formula  space group  functional  remark  result
InGaP₂(001) covered by ZrZn₂  -  ML-DFT-r2SCAN  -  interface energy -0.23 J/m²
C10H18OS4  P21  ML-r²SCAN+rVV10  -  hole mass 10.7 m_e
Zn₂SiO₄  Fd3̄m  ML-DFT-r2SCAN  -  bulk modulus 210 GPa
Fd-3m Mg2GeO4(110) on P-3m1 CaCd2As2(0001), fit 2  -  ML-r²SCAN+rVV10 with HSE06 band edges  -  valence offset (film less substrate) -3.50 eV
LaScO₃/PbSnO₃, coherently strained to (001)-oriented Ca₀.₅Pb₀.₅ZrO₃  -  an ML model of a dielectric-dependent hybrid + SOC  this method failed a lab check  hole barrier from the first layer into the second -0.54 eV
NiS(101̄1) [R3m]/ZrO₂(111) [Fm3̄m] interface  -  ML-r²SCAN+rVV10 with HSE06 band edges  this method failed a lab check  electron barrier 1.89 eV
Sc₂MgRuC  P4/mmm  ML-DFT-r2SCAN  -  formation energy -0.40 eV/atom
SrSc₄Zn  P4/mmm  ML-DFT-r2SCAN  -  shear modulus 26.2 GPa
BiGaO₃/K₀.₅Ag₀.₅TaO₃, coherently strained to (001)-oriented K₀.₅Na₀.₅TaO₃  -  an ML model of a dielectric-dependent hybrid + SOC  this method failed a lab check  electron barrier from the first layer into the second -0.15 eV
CuInZrS₃  I4₁/acd  ML-DFT-r2SCAN  -  bulk modulus 46.1 GPa
amorphous SiO₂–HfO₂ dielectric stack incorporating a layer of Lu–Mg–O with cation fractions of 75% Lu and 25% Mg  -  ML-DFT-r2SCAN  a learned potential made the glass; this method failed a lab check; the HfO2 is largely crystalline  threshold shift -0.264 V
Zn₂TiAg  Fm3̄m  ML-DFT-r2SCAN  without LO-TO splitting  highest zone-center phonon 219 cm-1
Y2ZnSrO6  P21/c  ML-DFT-HSE06  -  estimated band gap 3.63 eV
amorphous SiO₂/HfO₂ stack with a layer of zirconium oxide at a cation areal density of 10.9×10¹⁴ cm⁻²  -  ML-DFT-r2SCAN  a learned potential made the glass; this method failed a lab check; the HfO2 is largely crystalline  threshold shift -0.091 V
cobalt containing dissolved indium at 600 kelvin  -  ML-DFT-r2SCAN  -  free energy of segregation to grain boundaries -0.68 eV
Al₂Zr₄Ta₃  C2/m  ML-DFT-r2SCAN  -  bulk modulus 127 GPa